ML-r2SCAN and r2SCAN+rVV10 predicts that triclinic N [No. 2] has a static dielectric constant ε0 of 3.6.
ML-r2SCAN0 predicts that LiSeF5 [Cc] has a static dielectric constant ε0 of 4.8.